Learned estimates of DFT results (not first-principles results):

When nitrogen on the oxygen site (N<sub>O</sub>) in barium ferrate in Pnma, no. 62 (growth conditions most conducive to defect formation) is calculated with ML-r2SCAN with HSE06 band edges (remark: further charges may be stable), the midgap formation energy is 3.7 eV. We ran ML-r2SCAN with HSE06 band edges on P on Pb's site in Pb3ZrTi2O9 in Pmm2 (in the growth that favours it most) (remark: further charges may be stable) and found that its midgap formation energy is 1.2 eV. When indium on the cadmium site (In<sub>Cd</sub>) in ordered CdTe<sub>0.5</sub>Se<sub>0.5</sub> in P-4m2, no. 115 is calculated with an ML model of the study of a defect (r2SCAN+rVV10, against HSE06's band edges, with one trapped carrier's self-interaction removed) (remark: further charges may be stable), the defect formation energy E<sub>f</sub> (E<sub>F</sub> at midgap, most favorable chemical potentials) is -0.3 eV. When bismuth on the phosphorus site (Bi<sub>P</sub>) in ordered Cs<sub>0.5</sub>Rb<sub>0.5</sub>K<sub>2</sub>P in R-3m, no. 166 is calculated with an ML model of the study of a defect (r2SCAN, against HSE06's band edges) (remark: further charges may be stable), the defect formation energy E<sub>f</sub> (E<sub>F</sub> at midgap, most favorable chemical potentials) is 0.1 eV. When chlorine on the oxygen site (Cl<sub>O</sub>) in AcNb<sub>3</sub>O<sub>9</sub> in C2/m, no. 12 (growth conditions most conducive to defect formation) is calculated with ML-r2SCAN with HSE06 band edges (remark: further charges may be stable), the midgap formation energy is 0.0 eV. When hydrogen in an interstitial position (H<sub>i</sub>) in LaAcCuO<sub>4</sub> in I4mm, no. 107 is calculated with an ML model of the study of a defect (r2SCAN, against HSE06's band edges) (remark: further charges may be stable), the defect formation energy E<sub>f</sub> (E<sub>F</sub> at midgap, most favorable chemical potentials) is 0.7 eV. We ran ML-r2SCAN+rVV10 with HSE06 band edges on an indium-site vacancy in trigonal In3K2O6Rb in P-3m1, no. 164 (at the allowed chemical potentials that minimize its formation energy) (remark: further charges may be stable) and found that its midgap formation energy is 4.5 eV. We ran an ML model of the study of a defect (r2SCAN+rVV10, against HSE06's band edges) on phosphorus in an interstitial position (P<sub>i</sub>) in C<sub>17</sub>H<sub>16</sub>N<sub>2</sub> in P-1, no. 2 (remark: further charges may be stable) and found that its defect formation energy E<sub>f</sub> (E<sub>F</sub> at midgap, most favorable chemical potentials) is 3.4 eV. When nitrogen on the oxygen site (N<sub>O</sub>) in Te<sub>3</sub>SeO<sub>8</sub> in P-1, no. 2 (growth conditions most conducive to defect formation) is calculated with ML-r2SCAN+rVV10 with HSE06 band edges (remark: further charges may be stable), the midgap formation energy is 2.9 eV. We ran ML-r2SCAN+rVV10 with HSE06 band edges on lithium on the mercury site (Li<sub>Hg</sub>) in mercuric sulfide in F-43m, no. 216 (growth conditions most conducive to defect formation) (remark: further charges may be stable) and found that its midgap formation energy is 0.5 eV. We ran ML-r2SCAN+rVV10 with HSE06 band edges on oxygen on the tellurium site (O<sub>Te</sub>) in Cs<sub>2</sub>Te<sub>3</sub> in Cmc2<sub>1</sub>, no. 36 (growth conditions most conducive to defect formation) (remark: further charges may be stable) and found that its midgap formation energy is 1.1 eV. When hydrogen in an interstitial position (H<sub>i</sub>) in ordered Mg<sub>0.5</sub>Cd<sub>0.5</sub>SnAs<sub>2</sub> in I-4, no. 82 (growth conditions most conducive to defect formation) is calculated with ML-r2SCAN+rVV10 with HSE06 band edges (remark: further charges may be stable), the midgap formation energy is 1.3 eV. When nitrogen on the sulfur site (N<sub>S</sub>) in AgZn<sub>3</sub>GaS<sub>5</sub> in P1, no. 1 (growth conditions most conducive to defect formation) is calculated with ML-r2SCAN with HSE06 band edges (remark: further charges may be stable), the midgap formation energy is 2.3 eV. We ran ML-r2SCAN+rVV10 with HSE06 band edges on Ca vacancy in CaMg3O4 in Cmmm (in the growth that favours it most) (remark: further charges may be stable) and found that its midgap formation energy is -0.3 eV. When aluminum on the magnesium site (Al<sub>Mg</sub>) in CuMg<sub>2</sub>InS<sub>4</sub> in I-42m, no. 121 (growth conditions most conducive to defect formation) is calculated with ML-r2SCAN with HSE06 band edges (remark: further charges may be stable), the midgap formation energy is 0.0 eV. When tungsten on the hafnium site (W<sub>Hf</sub>) in Hf<sub>2</sub>N<sub>2</sub>Se in P6<sub>3</sub>/mmc, no. 194 (growth conditions most conducive to defect formation) is calculated with ML-r2SCAN with HSE06 band edges (remark: further charges may be stable), the midgap formation energy is 1.8 eV.